Machine-learning estimates, not calculations

A complex of Ca replacing a Hf atom and interstitial K in HfZrO4 [Pc] (an ordered alloy) was studied in ML-estimated HSE06, where its reaction energy gain for Ca_Hf(-2) + K_i(-1) → Ca_Hf–K_i(-3) equals 0.19 eV.

Within estimated HSE06, a nearest-neighbor pair of an extra, interstitial fluorine atom and an extra, interstitial copper atom in SiGe, ordered as zinc blende (the real alloy is random) is found to have a defect-pair binding energy for Cu_i(+1) + F_i(+1) → Cu_i–F_i(+2) of -0.06 eV.

Phosphorus hopping via vacancies in Au [Fm-3m] (fcc, on Au's site, paired with a vacancy of Au) was studied in ML-r2SCAN, where its migration energy equals 0.52 eV.

Within ML-predicted HSE06, the In_Si substitutional defect immediately neighbouring interstitial C in beta-Si3N4 is found to have a binding energy (positive if they attract) (Fermi level at the valence band's top) of 1.23 eV.

Substitutional Ti on the Zn sublattice diffusing with a Zn vacancy, q = -2 in zinc-blende ZnSe was studied in ML-r2SCAN, where its rate-limiting migration barrier equals 1.55 eV.

Within ML-estimated r2SCAN, the 0 state of diffusing Ta interstitials in BAs (zinc-blende) is found to have a migration barrier of 2.68 eV.

An extra, interstitial H atom beside Ti in place of one Ga atom in beta-Ga2O3 [C2/m] was studied in surrogate HSE06 (remark: shallow levels aren't counted), where its +2/+1 charge-state transition energy above the VBM equals 3.12 eV.

Within ML-HSE06, F on O's site next to interstitial Na in α-quartz SiO2 is found to have a binding energy (positive if they attract) (F_O(-1) + Na_i(-1) → F_O–Na_i(-2)) of 0.1 eV.

Within surrogate r2SCAN, W atom at an interstitial site carrying total charge +1 in garnet Y3Al5O12 is found to have a migration barrier of 1.2 eV.

Within ML-predicted HSE06, one Ca atom in place of a host Al atom with a single O interstitial as its nearest neighbour in wurtzite AlN [P63mc] is found to have a binding energy for E_F pinned at the valence band's top of 0.77 eV.

Within ML-estimated HSE06, W_i in the +6 charge state in α-Al2O3 is found to have a diffusion barrier of 4.9 eV.

The nearest-neighbour pair of one Cl atom in an interstitial position and the Ge_C substitutional defect in diamond was studied in estimated HSE06, where its binding energy (positive if they attract) (Ge_C(0) + Cl_i(+1) → Ge_C–Cl_i(+1)) equals 0.12 eV.